Values estimated by a neural network (not first-principles results)

Calculations on Mg3Rh4Ge (R-3m, No. 166) with ML-r2SCAN meta-GGA yield a Debye-averaged speed of sound of 3.6 km s⁻¹.
With ML-r2SCAN+U, we obtain for Ba5La8Mn4O21 (I4/m, No. 87) a Debye-averaged speed of sound of 3.1 km s⁻¹.
With ML-r2SCAN meta-GGA, we obtain for CaCu4Sn2 (I4/mcm) a Debye-averaged speed of sound of 2.5 km s⁻¹.
Calculations on SrSiAl3 (I4mm, No. 107) with ML-r2SCAN meta-GGA yield a Debye-averaged speed of sound of 3.6 km s⁻¹.
With ML-r2SCAN meta-GGA, we obtain for ThHfZrN4 (Cmc21, No. 36) a Debye-averaged speed of sound of 3.7 km s⁻¹.
With ML-r2SCAN meta-GGA, we obtain for BeCdS2 (Pmn21, No. 31) a Debye-averaged speed of sound of 3.2 km s⁻¹.
With ML-r2SCAN meta-GGA, we obtain for Ba3Hf2In3Ag6Ge7 (P1) a Debye-averaged speed of sound of 2.2 km s⁻¹.
With ML-r2SCAN+rVV10, we obtain for Ag2PdGaTe4 (I-42m) a Debye-averaged speed of sound of 1.4 km s⁻¹.
Calculations on CaRh3Zn2 (P6/mmm, No. 191) with ML-r2SCAN meta-GGA yield a Debye-averaged speed of sound of 2.9 km s⁻¹.
With ML-r2SCAN meta-GGA, we obtain for HfGe2 (hafnium digermanide) (P-1, No. 2) a Debye-averaged speed of sound of 3.1 km s⁻¹.
With ML-r2SCAN meta-GGA, we obtain for Mn8Ni3As2RuRh6 (P1, No. 1) a Debye-averaged speed of sound of 3.2 km s⁻¹.
Calculations on Hf3Pd4Sb4 (I-42m, No. 121) with ML-r2SCAN meta-GGA yield a Debye-averaged speed of sound of 2.5 km s⁻¹.
With ML-r2SCAN meta-GGA, we obtain for KDyAs2O7 (P21/c, No. 14) a Debye-averaged speed of sound of 2.6 km s⁻¹.
Calculations on AuCu2As2 (P-3m1, No. 164) with ML-r2SCAN meta-GGA yield a Debye-averaged speed of sound of 1.5 km s⁻¹.
Calculations on Ca2TaN3 (C2/c, No. 15) with ML-r2SCAN meta-GGA yield a Debye-averaged speed of sound of 3.5 km s⁻¹.
With ML-r2SCAN meta-GGA, we obtain for KRhF4 (C2/c, No. 15) a Debye-averaged speed of sound of 2.5 km s⁻¹.